Surrogate-model predictions.

* BCoMn (space group No. 70): ML-DFT (r2SCAN) predicted band gap 0.00 eV
* B₄HfV₃ (space group No. 25): ML-DFT (r2SCAN) predicted band gap 0.00 eV